About these data: all values are estimated by a machine-learned model of the named method and are neither calculated nor measured. Some random noise has been added.

According to ML-predicted r2SCAN, the interfacial segregation energy (energy at the preferred interface site, taking the semiconductor interior as zero) for the P-on-Si substitution located at the SiGe(001)/HfGe boundary (remark: an idealized interface) equals about -1.2 eV.
Property: interface segregation energy (referenced to the dopant inside the semiconductor, negative if the best interface site attracts it); system: Mg substituting for Si at the buried interface of Pt3Ga-covered Si(001) (remark: an idealized interface); ML-predicted r2SCAN value: -3.54 eV.
The ML-predicted r2SCAN functional places the solute segregation energy (energy with the dopant at its preferred interface site less that with it in the semiconductor) for interstitial Pt at the junction of YC2 and Si(110) (remark: an idealized interface) at -3.0 eV.
The interfacial segregation energy (energy at the preferred interface site, taking the semiconductor interior as zero) that ML-predicted r2SCAN assigns to an extra Co atom between lattice sites at the plane of contact between PdGe and Si(001) (remark: an idealized interface) is -1.27 eV.
Within ML-predicted r2SCAN, the segregation energy for the HfMo2/Si(001) heterointerface hosting interstitial B (remark: an idealized interface) comes to about -3.50 eV.
Next is a single P atom replacing Si placed at the Hf5Ga3-on-Si(001) interface (remark: an idealized interface), where ML-predicted r2SCAN puts the dopant segregation energy (best interface site relative to the semiconductor interior, negative if the interface is preferred) at -1.33 eV.
Within the ML-predicted r2SCAN approximation, the dopant segregation energy (positive if the dopant prefers the semiconductor interior to every interface site) for an interstitial B atom at an interface site in the YIr (relaxed from COD 1523282)/Si(001) stack (remark: an idealized interface) takes the value -3.6 eV.
At the ML-predicted r2SCAN level, the segregation energy for Li at an interstitial site at the buried interface of amorphous Dy2O3-covered SiGe(001) (remark: an idealized interface; a learned potential made the glass) is -1.4 eV.
ML-predicted r2SCAN | an extra Mo atom between lattice sites where amorphous Ti0.8Si0.2O2 meets SiGe(001) (remark: an idealized interface; a learned potential made the glass) | segregation energy (best interface site versus semiconductor bulk, negative values favour pile-up) | -0.5 eV
Estimated best-site segregation energy for an interstitial Zr atom in the interfacial region of amorphous Zr0.9Al0.1O1.95/Si(001) (remark: an idealized interface; a learned potential made the glass) (ML-predicted r2SCAN): about -0.4 eV.
The ML-predicted r2SCAN value of the minimum segregation energy (interface minus semiconductor interior, at the most favourable site) for the P-on-Si substitution at the interface of TiNi2Ga on Si(111) (remark: an idealized interface) is -0.64 eV.
Q: What is the ML-predicted r2SCAN interfacial segregation energy (energy at the preferred interface site, taking the semiconductor interior as zero) for the YPd3/Si(001) heterointerface hosting substitutional P on the Si site (remark: an idealized interface)? A: -1.0 eV.
In the case of an interface between Pt and Si(110) containing an extra Fe atom between lattice sites (remark: an idealized interface), the interface segregation energy from ML-predicted r2SCAN is about -1.6 eV.
Within ML-predicted r2SCAN, the segregation energy (best interface site versus semiconductor bulk, negative values favour pile-up) for an interstitial Pt atom sitting between the CaGe film and the Si(110) surface (remark: an idealized interface) comes to about -2.3 eV.
In the ML-predicted r2SCAN description of one Pd atom in an interstitial position at the buried interface of RhBi-covered Si(001) (remark: an idealized interface), the dopant segregation energy (positive if the dopant prefers the semiconductor interior to every interface site) is about -1.6 eV.
Applied to the NbGe2/Si(110) interface with the S_i defect (remark: an idealized interface), ML-predicted r2SCAN gives the dopant segregation energy (positive if the dopant prefers the semiconductor interior to every interface site) as -2.4 eV.
